ML-r2SCAN+rVV10 with HSE06 band edges predicts that the tetragonal BaTiO3 (110)/SrAu2O4 (100) interface has a barrier height for holes going from the film to the substrate of -0.43 eV.
ML-r2SCAN+rVV10 with HSE06 band edges predicts that the MoSe2 (0001)/tetragonal HfO2 (101) interface, coincidence cell 2 has a barrier height for holes going from the film to the substrate of 2.79 eV.
ML-r2SCAN+rVV10 with HSE06 band edges gives the LiF (100)/Ag5SbS4 (110) interface, coincidence cell 2 a barrier height for holes going from the film to the substrate of -3.77 eV.
ML-r2SCAN+rVV10 with HSE06 band edges gives the PdS2 (001)/SrAs (10-10) interface a barrier height for holes going from the film to the substrate of -0.19 eV.
ML-r2SCAN+rVV10 with HSE06 band edges gives the CaPtF6 (01-12)/MgSe (100) interface a barrier height for holes going from the film to the substrate of -3.41 eV.
ML-r2SCAN+rVV10 with HSE06 band edges predicts that Pnnm FeP2(001) on I41/amd HfSiO4(100), fit 2 has a barrier height for holes going from the film to the substrate of 3.83 eV.
ML-r2SCAN+rVV10 with HSE06 band edges predicts that the BaAgSb (10-10)/Ge (110) interface has a barrier height for holes going from the film to the substrate of 0.12 eV.
ML-r2SCAN+rVV10 with HSE06 band edges predicts that the ThO2 (111)/Sr3Ti2O7 (001) interface, coincidence cell 2 has a barrier height for holes going from the film to the substrate of -0.75 eV.
ML-r2SCAN+rVV10 with HSE06 band edges gives P42/mnm MnF2(110) on F-43m GaAs(110) a barrier height for holes going from the film to the substrate of -2.21 eV.
ML-r2SCAN+rVV10 with HSE06 band edges predicts that the BiSe2 (100)/AlGaAs2 (100) [zincblende (110)] interface has a barrier height for holes going from the film to the substrate of -0.05 eV.
ML-r2SCAN+rVV10 with HSE06 band edges predicts that the Rb2TeCl6 (110)/Ba2OTe (001) interface, coincidence cell 2 has a barrier height for holes going from the film to the substrate of -2.32 eV.
ML-r2SCAN+rVV10 with HSE06 band edges predicts that Fm-3m BaS(100) on F-43m CdSe(110) has a barrier height for holes going from the film to the substrate of -0.47 eV.
ML-r2SCAN+rVV10 with HSE06 band edges predicts that the NiFe2O4 (010) [spinel (110)]/BaZrO3 (100) interface has a barrier height for holes going from the film to the substrate of 0.60 eV.
ML-r2SCAN+rVV10 with HSE06 band edges gives the InGaP2 (001) [zincblende (100)]/cubic C (111) interface, coincidence cell 2 a barrier height for holes going from the film to the substrate of 0.49 eV.
ML-r2SCAN+rVV10 with HSE06 band edges gives the CuAlSe2 (103)/TiO2 (100) (P42/mnm) interface a barrier height for holes going from the film to the substrate of 2.46 eV.
ML-r2SCAN+rVV10 with HSE06 band edges predicts that the ZnSb (100)/GaAs (110) interface has a barrier height for holes going from the film to the substrate of 0.33 eV.
ML-r2SCAN+rVV10 with HSE06 band edges predicts that the KYS2 (0001)/ThOS (001) interface, coincidence cell 2 has a barrier height for holes going from the film to the substrate of 1.85 eV.
ML-r2SCAN+rVV10 with HSE06 band edges gives the MgCO3 (10-14)/SiO2 (001) (P41212) interface a barrier height for holes going from the film to the substrate of 0.34 eV.
ML-r2SCAN+rVV10 with HSE06 band edges predicts that Pnnm InS(010) on P21/c Ba3As14(001) has a barrier height for holes going from the film to the substrate of -0.22 eV.
ML-r2SCAN+rVV10 with HSE06 band edges gives the MgCl2 (0001)/BaZnO2 (10-10) interface a barrier height for holes going from the film to the substrate of -3.31 eV.
ML-r2SCAN+rVV10 with HSE06 band edges gives the PbTe (111)/CaO2 (001) interface a barrier height for holes going from the film to the substrate of 2.36 eV.
ML-r2SCAN+rVV10 with HSE06 band edges predicts that the hexagonal MoTe2 (0001)/SrBi2O4 (100) interface has a barrier height for holes going from the film to the substrate of 0.52 eV.
ML-r2SCAN+rVV10 with HSE06 band edges gives P63/mmc MoS2(0001) on P-4m2 CdZnTe2(100) [zincblende (110)] a barrier height for holes going from the film to the substrate of -0.35 eV.
ML-r2SCAN+rVV10 with HSE06 band edges gives P4/nmm NdOBr(001) on Pnna GeAsSe(001) (remark: 4f levels left out) a barrier height for holes going from the film to the substrate of -1.55 eV.
ML-r2SCAN+rVV10 with HSE06 band edges gives P-31m CdAs2O6(10-11) on P-3m1 MgI2(0001) a barrier height for holes going from the film to the substrate of -2.54 eV.
ML-r2SCAN+rVV10 with HSE06 band edges predicts that P4/nmm NdOCl(001) on R-3c Al2O3(11-23), fit 2 (remark: 4f levels left out) has a barrier height for holes going from the film to the substrate of -0.93 eV.
ML-r2SCAN+rVV10 with HSE06 band edges gives the GaSe (0001) (P63/mmc)/SrIn2P2 (0001) interface a barrier height for holes going from the film to the substrate of -0.94 eV.
ML-r2SCAN+rVV10 with HSE06 band edges gives the HfS3 (001)/La2TiO5 (100) interface a barrier height for holes going from the film to the substrate of -0.26 eV.
ML-r2SCAN+rVV10 with HSE06 band edges predicts that the AlAsO4 (0001)/TiS3 (001) interface has a barrier height for holes going from the film to the substrate of -2.50 eV.
ML-r2SCAN+rVV10 with HSE06 band edges predicts that the MgTa2O6 (100)/InP (111)B interface, coincidence cell 2 has a barrier height for holes going from the film to the substrate of -3.31 eV.
ML-r2SCAN+rVV10 with HSE06 band edges predicts that the rhombohedral LaAlO3 (10-14)/LaScO3 (100) interface has a barrier height for holes going from the film to the substrate of 0.02 eV.
ML-r2SCAN+rVV10 with HSE06 band edges predicts that the Bi2OS2 (001)/YN (100) interface has a barrier height for holes going from the film to the substrate of -0.73 eV.